Compound & Symmetry & Case & Theory & Remark & Result \\
\hline
CuC6H10O4N2·2H2O & P21 & - & ML-r2SCAN+rVV10 and HSE06 & - & static k value 4.0 \\
LaGaO$_{3}$(110) grown on orthorhombic BaTiO$_{3}$(100) & - & - & ML-r2SCAN+rVV10 & this method failed a lab check & interfacial work of separation 2.0 J m-2 \\
KZnCd4 & Cmcm & (001) surface & ML-r2SCAN meta-GGA & - & work function φ 3.0 eV \\
P-6m2 GaSe(0001) on Pnma YF3(101) & - & - & ML-r2SCAN+rVV10 & this method failed a lab check & interfacial work of separation 0.2 J m-2 \\
Al$_{4}$GaO$_{7}$ & No. 63 & - & ML-r2SCAN+U and HSE06 & - & static k value 7 \\
Ir$_{0.59}$Cr$_{0.05}$B$_{0.36}$ glass & - & - & ML-r2SCAN meta-GGA & a learned potential made the glass; the modulus is about 15% above a fully relaxed glass's & elastic modulus (E) 180 GPa \\
Mg$_{2}$GaSn & No. 11 & - & ML-r2SCAN+rVV10 & - & shear modulus 22 GPa \\
β-Al$_{1.25}$Ga$_{0.75}$O$_{3}$/β-Al$_{1.5}$Ga$_{0.5}$O$_{3}$ heterostructure on β-Al$_{0.75}$Ga$_{1.25}$O$_{3}$($\bar{2}$01) & - & - & an ML model of a dielectric-dependent hybrid + SOC & this method failed a lab check & band offset VBM(β-Al$_{1.25}$Ga$_{0.75}$O$_{3}$) − VBM(β-Al$_{1.5}$Ga$_{0.5}$O$_{3}$) 0.1 eV \\
Y$_{2}$ScSiC & No. 63 & (010)-oriented surface & an ML model of the study of adsorption in HSE06+D4 (starting from r2SCAN's structures) & - & CO adsorption energy (HSE06+D4) -2.4 eV \\
Ba$_{2}$BiSbO$_{6}$ & No. 225 & (111)-oriented surface & ML-r2SCAN meta-GGA & - & surface energy σ 0.8 J m-2 \\
Sc$_{3}$AlN$_{4}$ & No. 215 & - & ML-r2SCAN meta-GGA & - & effective mass of electrons 0.6 m0 \\
PdCu on Si(110), with segregated Al & - & - & ML-r2SCAN with HSE06 band edges & this method failed a lab check & φ$_{Bn}$ 0.6 eV \\
Cu$_{2}$HgSiTe$_{2}$Se$_{2}$ & No. 5 & $\mathrm{S_{i}}$ & an ML model of the study of a defect (r2SCAN+rVV10, against HSE06's band edges) & further charges may be stable & formation energy of the defect with the Fermi level at mid-gap, under growth conditions that favour it 2.2 eV \\
CsCaScBr$_{6}$ & No. 163 & - & ML-r2SCAN+rVV10 & - & enthalpy of formation -2.1 eV/atom \\
amorphous Si60Y20La20 oxide & - & - & ML-r2SCAN meta-GGA & a learned potential made the glass & estimated gap with tail states 4.6 eV \\
amorphous Hf$_{0.59}$Mg$_{0.16}$Si$_{0.15}$Sr$_{0.1}$O$_{1.74}$ & - & - & ML-r2SCAN meta-GGA & a learned potential made the glass & static k value 14 \\
NiPtCu & P4/nmm & (001) surface & ML-r2SCAN meta-GGA & - & surface energy σ 1.5 J m-2 \\
NaPaO$_{3}$ & No. 221 & - & ML-r2SCAN, without spin-orbit coupling, over all directions & - & effective mass of electrons 7 m0 \\
Zr7SiO16 & P1 & - & ML-r2SCAN meta-GGA & - & estimated electronic band gap 4.4 eV \\
amorphous SiSrScO$_{x}$N$_{y}$ (Si:Sr:Sc = 48:27:25, O:N = 78:22) & - & - & ML-r2SCAN meta-GGA & a learned potential made the glass & energy of formation -2.8 eV/atom \\
Mg2Pt8Sb & P4/mmm & - & ML-r2SCAN meta-GGA & - & electrical resistivity at 300 K 22 uOhm cm \\
AlMnSbO6 & P-31c & - & ML-r2SCAN+U & - & shear modulus 138 GPa \\
NiHfO$_{3}$ & No. 2 & (100)-oriented surface & an ML model of the study of adsorption in HSE06+D4 (starting from r2SCAN's structures) & - & energy change on fluorine adsorption using the HSE06 hybrid functional with Grimme's D4 dispersion 1.2 eV \\
CdCuSeS & No. 11 & (10$\bar{2}$)-oriented surface & ML-r2SCAN meta-GGA & - & work function φ 5.6 eV \\